Estimated by a model fitted to DFT

## α-quartz SiO2, nearest-neighbour configuration of an extra Be atom between lattice sites and an interstitial O atom
ML-HSE06 results
binding energy, neutral complex from neutral partners: 5.71 eV

## β-Ga2O3 [C2/m], interstitial C atom immediately neighbouring the V_Ga defect
ML-estimated HSE06 results
binding energy (positive if they attract) (v_Ga(0) + C_i(+2) → v_Ga–C_i(+2)): 4.12 eV

## wurtzite GaN, one Be atom in an interstitial position and a single H interstitial on neighbouring sites
ML-estimated HSE06 results
binding energy (positive if they attract) (Be_i(+2) + H_i(+1) → Be_i–H_i(+3)): -0.73 eV

## 4H-SiC, P occupying one Si site in the first coordination shell of substitutional Te on the Si site
estimated HSE06 results
binding energy (positive if they attract) (P_Si(+1) + Te_Si(0) + e⁻ → P_Si–Te_Si(0)): 0.4 eV